ML-r2SCAN+rVV10 predicts that the (0 1 3) facet of BiPt₂ (space group Immm) has a surface energy per unit area of 1.0 J/m².
ML-r2SCAN+rVV10 gives the (011̄1) facet of NaBiSe₂ (space group P3m1) a surface energy per unit area of 0.4 J/m².
ML-r2SCAN+rVV10 predicts that the (1 1 0) facet of Rb₄Te₂Se₃S (space group P1) has a surface energy per unit area of 0.3 J/m².
ML-r2SCAN+rVV10 predicts that the (1 1 1̄) facet of Ba₃Te₄O₁₁ (space group P1̄) has a surface energy per unit area of 0.5 J/m².
ML-r2SCAN meta-GGA gives the (1 1 1) facet of ScAlO₃ (space group Pnma) a surface energy per unit area of 1.8 J/m².
ML-GGA-PBEsol predicts that the (101̄7) facet of CsZr₃N₄ (space group R3̄m) has a surface energy per unit area of 0.9 J/m².
ML-r2SCAN meta-GGA predicts that the (1 2 0) facet of Hf₆Sb₂O (space group Amm2) has a surface energy per unit area of 1.5 J/m².
ML-r2SCAN meta-GGA gives the (110) surface of CoOs3Si4 (space group Im-3m) a surface energy per unit area of 1.4 J/m².
ML-r2SCAN meta-GGA gives the (2 1 1) facet of MgCuAl₂ (space group Pnma) a surface energy per unit area of 1.1 J/m².
ML-r2SCAN meta-GGA predicts that the (0 0 1) facet of NiInP₄ (space group F222) has a surface energy per unit area of 0.6 J/m².
ML-r2SCAN meta-GGA gives the (112̄3) facet of Zr₂AlC (space group R3̄m) a surface energy per unit area of 1.8 J/m².
ML-r2SCAN meta-GGA predicts that the (2 0 1̄) facet of Cs₁₀As₂S₈BrCl₃ (space group Cm) has a surface energy per unit area of 0.2 J/m².
ML-r2SCAN meta-GGA gives the (101) surface of Y2Ni2Al (space group Immm) a surface energy per unit area of 1.4 J/m².
ML-r2SCAN meta-GGA gives the (0 0 1) facet of Ba₃Sr₆ZnGa₅Sn₂ (space group P2/m) a surface energy per unit area of 0.5 J/m².
ML-GGA-PBEsol predicts that the (2 2 1) facet of Y₃Ta₉Zn₂Cu₂ (space group Pm3̄) has a surface energy per unit area of 2.0 J/m².
ML-GGA-PBEsol gives the (1 0 0) facet of Zr₈CoPd₆Au₂Pb₈ (space group P4̄2m) a surface energy per unit area of 1.4 J/m².
ML-r2SCAN meta-GGA predicts that the (1 1 0) facet of Ru₅Co (space group Cm) has a surface energy per unit area of 2.9 J/m².
ML-r2SCAN meta-GGA predicts that the (0 0 1) facet of Y₃MgC₄ (space group Immm) has a surface energy per unit area of 1.2 J/m².
ML-r2SCAN meta-GGA predicts that the (0 1 0) facet of Li₂LaTcN₄ (space group Pmn2₁) has a surface energy per unit area of 0.6 J/m².
ML-r2SCAN meta-GGA predicts that the (1 1 1) facet of LaAg (space group Pm3̄m) has a surface energy per unit area of 0.9 J/m².
ML-r2SCAN meta-GGA predicts that the (0 1 0) facet of BaNdNb₂O₃N₃ (space group P1) has a surface energy per unit area of 1.3 J/m².
ML-r2SCAN meta-GGA gives the (010) surface of Mg2FeRhO6 (space group P-1) a surface energy per unit area of 1.2 J/m².
ML-r2SCAN+rVV10 gives the (011) surface of CsCdAsS3 (space group P21/c) a surface energy per unit area of 0.3 J/m².
ML-r2SCAN meta-GGA predicts that the (0 0 1) facet of Ti₅Al₂ (space group C2/m) has a surface energy per unit area of 1.9 J/m².
ML-r2SCAN+rVV10 gives the (010) surface of ZnBeO2 (space group Pmn21) a surface energy per unit area of 1.3 J/m².
ML-r2SCAN meta-GGA predicts that the (112) surface of ScNb2Al4 (space group I4/mmm) has a surface energy per unit area of 1.9 J/m².
ML-r2SCAN+rVV10 predicts that the (0 1 0) facet of Ca₂Au₂Bi (space group Cmmm) has a surface energy per unit area of 0.9 J/m².
ML-r2SCAN meta-GGA predicts that the (21̄1̄6) facet of MgFeO₃ (space group R3̄) has a surface energy per unit area of 1.2 J/m².
ML-r2SCAN meta-GGA gives the (3 1 1̄) facet of ordered Hf₀.₇₅Ti₀.₂₅C (space group C2/m) a surface energy per unit area of 1.8 J/m².
ML-r2SCAN+rVV10 gives the (0 1 0) facet of SiGaTeSe (space group Cc) a surface energy per unit area of 0.5 J/m².
ML-r2SCAN+rVV10 gives the (1 1 1) facet of InP (space group Pa3̄) a surface energy per unit area of 0.8 J/m².
ML-r2SCAN meta-GGA gives the (100) surface of Sr3AsP (space group P21/c) a surface energy per unit area of 0.6 J/m².